# Values estimated by a neural network for materials that may not exist (not simulated directly)

Task: estimate the ML-r²SCAN result for Ac2GaAlO6 (Fm-3m) (remark: without LO-TO splitting).
Answer: highest Γ-point phonon frequency 737 cm^-1